Estimates from a network trained on simulations for real and hypothetical materials (not calculations)

(101)-oriented tetragonal Ag2HgS4Sn surface (I-4, #82) by an ML model of the study of adsorption in HSE06 (starting from r²SCAN+rVV10's structures) -> adsorption energy of O by HSE06 2.5 eV
Ni14ZnSi (I4/mmm), (111) surface by an ML model of the study of adsorption in HSE06+D4 (starting from r²SCAN's structures) -> adsorption energy of CO by HSE06+D4 -2.2 eV
(10-11)-oriented rhombohedral Mn2SiY surface (R3m, #160) by ML-RPBE -> adsorption energy of H by RPBE -0.8 eV
(112)-oriented orthorhombic B4Co2Ti surface (Immm, #71) by ML-RPBE -> adsorption energy of OH by RPBE -0.7 eV
LiY3Po4 (I4/mmm), (100) surface by ML-r2SCAN meta-GGA -> adsorption energy of NH2 by r2SCAN -1.0 eV
(0001)-oriented hexagonal Ru3Tc surface (P6_3/mmc, #194) by ML-RPBE -> adsorption energy of CO by RPBE -1.7 eV
(20-21)-oriented hexagonal GdIr3Pt2 surface (P6/mmm, #191) by ML-RPBE -> adsorption energy of H by RPBE -0.7 eV
(111)-oriented monoclinic Ag11Cu54 surface (P2/m, #10) by ML-RPBE -> adsorption energy of H by RPBE -0.2 eV